Properties predicted by machine learning (not calculations)

Q: What does ML-r²SCAN+rVV10 and r²SCAN give for BaB2Se2S2 [I4_1md]?
A: The polaronic binding energy of a hole is 54 meV.